Predictions of a model fitted to DFT for known or invented materials:

| Crystal | Functional | Remark | Energy of formation (E_form) [eV atom⁻¹] |
|---|---|---|---|
| amorphous Ga31As10Se59 | ML-r²SCAN+D3 | a learned potential made the glass | -0.46 |
| amorphous 50Al2O3–41Y2O3–9Ta2O5 (mol%) | ML-r2SCAN meta-GGA | a learned potential made the glass | -3.38 |
| amorphous 59.6MgO–34SiO2–6.4Al2O3 (mol%) | ML-r2SCAN meta-GGA | a learned potential made the glass | -2.94 |
| amorphous Sb19Ga5Ge3Se73 | ML-r²SCAN+D3 | a learned potential made the glass | -0.13 |
| amorphous Si12Sb10Te78 | ML-r²SCAN+D3 | a learned potential made the glass | 0.06 |
| amorphous 54.7MgO–40SiO2–5.3Al2O3 (mol%) | ML-r2SCAN meta-GGA | a learned potential made the glass | -2.95 |
| amorphous 98.5SiO2–1.5Al2O3 (mol%) | ML-r2SCAN meta-GGA | a learned potential made the glass | -2.92 |
| amorphous Si0.44Y0.4Al0.16O1.498N0.148 | ML-r2SCAN meta-GGA | a learned potential made the glass | -3.14 |
| amorphous La58Si42 oxynitride with 17% N | ML-r2SCAN meta-GGA | a learned potential made the glass | -3.08 |
| amorphous Si0.83Sr0.17O1.286N0.363 | ML-r2SCAN meta-GGA | a learned potential made the glass | -2.52 |
| amorphous Ge21Sb22S57 | ML-r²SCAN+D3 | a learned potential made the glass | -0.20 |
| amorphous 73.4SiO2–26.6Y2O3 (mol%) | ML-r2SCAN meta-GGA | a learned potential made the glass | -3.29 |
| amorphous Si0.58Sr0.26Ta0.16O1.007N0.542 | ML-r2SCAN meta-GGA | a learned potential made the glass | -2.33 |
| amorphous Sb29Ge4Se47Te20 | ML-r²SCAN+D3 | a learned potential made the glass | -0.10 |
| amorphous 80.2SiO2–12.6Al2O3–7.2La2O3 (mol%) | ML-r2SCAN meta-GGA | a learned potential made the glass | -3.06 |
| amorphous As41Si16S30Se13 | ML-r²SCAN+D3 | a learned potential made the glass | -0.21 |
| amorphous 31.6Al2O3–52.9SiO2–15.4La2O3 (mol%) | ML-r2SCAN meta-GGA | a learned potential made the glass | -3.20 |
| amorphous Ge13Sb5Te70Se12 | ML-r²SCAN+D3 | a learned potential made the glass | 0.04 |
| amorphous La0.52Si0.32Mg0.16O0.84N0.493 | ML-r2SCAN meta-GGA | a learned potential made the glass | -2.56 |
| amorphous Si0.77La0.23O1.325N0.374 | ML-r2SCAN meta-GGA | a learned potential made the glass | -2.64 |
| amorphous Sb30Ga12Se43Te15 | ML-r²SCAN+D3 | a learned potential made the glass | -0.25 |
| amorphous As40Ge11Al13Te36 | ML-r²SCAN+D3 | a learned potential made the glass | -0.07 |
| amorphous Si57Y43 oxide | ML-r2SCAN meta-GGA | a learned potential made the glass | -3.30 |
| amorphous Al29As11Se60 | ML-r²SCAN+D3 | a learned potential made the glass | -0.66 |